Rough figures, taken from calculations and perturbed at random

At the approximate HSE06 level, a complex of Sc in place of one Hf atom and a W_Hf substitution in baddeleyite-type HfO2 shows a +2/+1 ionization level above the VBM of 0.15 eV.
According to approximate HSE06, the V_Al defect directly beside La substituting for Al in α-Al2O3 (remark: La_Al–v_Al(0) can rearrange into a lower defect; the host may rearrange around La_Al–v_Al(0); La_Al–v_Al can rearrange into a lower defect) has a charge transition level (0/-1) below the conduction band minimum of 5.71 eV.
At the approximate HSE06 level, a complex of a Pt atom occupying a Si site and a Li_i interstitial in silicon shows a complex binding energy, Pt_Si(-1) + Li_i(+1) → Pt_Si–Li_i(0) of 0.88 eV.
At the approximate r2SCAN level, the +2 state of Ni interstitial in wurtzite ZnO (unpaired electrons: 2) shows a migration barrier (within the (0 0 1) plane) of 1.5 eV.
At the approximate HSE06 level, a vacant Al site directly beside one Mg atom in place of a host Al atom in rhombohedral LaAlO3 (space group R-3c) shows a fixed-charge binding energy (q = -4) of -1.14 eV.
At the approximate HSE06 level, the N-on-C substitution paired with the N_C substitutional defect at nearest-neighbour distance in 4H-SiC (space group P63mc) (remark: N_C–N_C(+1) may not be converged) shows a transition level above valence band (+1/0) of 2.88 eV.
At the approximate r2SCAN level, Sn interstitial, q = +2 in InP (zinc-blende) shows an activation energy for migration (in all three dimensions) of 1.39 eV.
According to approximate HSE06, a vacant Ge site in germanium has a -1/-2 thermodynamic level below the CBM of 0.27 eV.
According to approximate r2SCAN, mobile interstitial Ca with charge +2 in bulk 2H-WSe2 (remark: r2SCAN's barrier changed by -0.26 eV from the smaller supercell to the larger, so it may not be converged in the cell's size) has an energy barrier for diffusion (excluding formation) (within the (0 0 1) plane) of 1.69 eV.
At the approximate HSE06 level, La on Zr's site next to interstitial F in monoclinic ZrO2 (remark: the host may rearrange around La_Zr–F_i(0); the host may rearrange around F_i(0); F_i can rearrange into a lower defect) shows a binding energy (positive if they attract) (between neutral defects) of 2.31 eV.
At the approximate HSE06 level, carbon on the oxygen site paired with titanium in place of one gallium atom in beta-Ga2O3 (space group C2/m) (remark: the host may rearrange around C_O(+2)) shows a fixed-charge binding energy (q = +3) of -0.62 eV.
According to approximate HSE06, a vacancy of As next to a vacancy of In in In0.5Ga0.5As, with In and Ga in alternate (001) planes (the real alloy is mostly random) (remark: v_In can rearrange into a lower defect) has a Fermi-level-dependent binding energy at the conduction band's bottom of 2 eV.
At the approximate HSE06 level, Li on Be's site next to Li on Be's site in wurtzite BeO (space group P63mc) shows a E_B (neutral) of 0.06 eV.
According to approximate HSE06, a single Fe atom replacing Ga immediately neighbouring In on the Ga sublattice in wurtzite GaN has a binding energy (positive if they attract) (Fermi level at the conduction band's bottom) of 0.13 eV.
At the approximate HSE06 level, O on As's site next to a vacancy of Al in zinc-blende AlAs (space group F-43m) shows a -1/-2 level below the conduction band minimum of 1.56 eV.
According to approximate r2SCAN, the interstitial Ag atom [0] in Cu2O (cuprite, unpaired electrons: 1) (remark: The search reached its limit of time before it had tried every likely hop, so a lower path is likelier than usual; The lowest form's or the saddle's largest moves, in the smaller cell and then in HSE06, add up to over 0.8 Å, so HSE06's value is less sure) has a migration enthalpy (in all three dimensions) of 0.23 eV.
At the approximate HSE06 level, the 1NN complex of C occupying one S site with N substituting for S in 2H-WS2 (remark: C_S–N_S(-2) has its parts in two layers; C_S–N_S(-3) has its parts in two layers; at or just beyond a band edge in HSE06) shows a transition level below conduction band (-2/-3) of 0.12 eV.
According to approximate HSE06, Cd in place of one Ga atom next to a P vacancy in zinc-blende GaP has a -1/-2 level relative to the VBM of 1.22 eV.
At the approximate HSE06 level, B on Ge's site next to a vacancy of Si in SiGe, ordered as zinc blende (the real alloy is random) shows a ε(0/-1) − E_V of 0.62 eV.
At the approximate HSE06 level, Ti substituting for Hf as a nearest neighbour of Ga occupying one Hf site in Hf0.5Zr0.5O2 in hafnia's polar orthorhombic form, with Hf and Zr in alternate (001) planes shows a defect-pair binding energy for Ga_Hf(0) + Ti_Hf(0) → Ga_Hf–Ti_Hf(0) of 0.24 eV.
At the approximate HSE06 level, Al at a Si site next to a F atom occupying an O site in hafnon, HfSiO4 (remark: Al_Si–F_O(-2) has rearranged away from the named sites; the host may rearrange around Al_Si–F_O(-2)) shows a transition level for 0/-2 relative to the VBM of 6.29 eV.
At the approximate HSE06 level, the nearest-neighbour configuration of an empty Sc lattice site and H at an interstitial site in cubic Sc2O3 shows a neutral binding energy of 5.11 eV.
At the approximate HSE06 level, the first-neighbour pair formed by N at a site normally held by O and the Hf_La substitutional defect in A-type La2O3 shows a binding energy (positive if they attract) (Hf_La(+1) + N_O(-1) → Hf_La–N_O(0)) of 0.75 eV.
According to approximate r2SCAN, P_i in charge state +1 in Si2N2O (space group Cmc21) (orthorhombic) has a migration energy (along [0 0 1]) of 0.84 eV.
According to approximate HSE06, a nearest-neighbor pair of a vacancy on the oxygen site and substitutional scandium on the magnesium sublattice in rock-salt MgO has a charge-conserving binding energy for Sc_Mg(+1) + v_O(0) → Sc_Mg–v_O(+1) of -0.28 eV.
According to approximate HSE06, an extra H atom between lattice sites directly beside S on the As sublattice in zinc-blende GaAs (space group F-43m) has a ε(+2/0) referenced to the valence band edge of -0.1 eV.
According to approximate HSE06, zinc in place of one aluminum atom beside titanium replacing an aluminum atom in w-AlN has a binding energy (attraction positive) for Ti_Al(+1) + Zn_Al(0) → Ti_Al–Zn_Al(+1) of 0.1 eV.
According to approximate HSE06, Ge substituting for Si directly beside a single B atom replacing Si in α-quartz SiO2 (space group P3221) has a ε(+1/0) referenced to the valence band edge of 0.33 eV.
According to approximate r2SCAN, He migration by the interstitial mechanism in Y2O3 (space group Ia-3) (bixbyite, charge 0) has an activation energy for migration (in all three dimensions) of 0.96 eV.